Neural-network predictions (not first-principles results)

ML-r²SCAN with HSE06 band edges predicts that the interface between PdGa and ZnSe(001) (remark: this method failed a lab check) has a Schottky barrier to the conduction band of 1.11 eV.
ML-r²SCAN with HSE06 band edges predicts that the interface between ScP and AlGaN₂(101̄0) (remark: this method failed a lab check) has a Schottky barrier to the conduction band of 1.90 eV.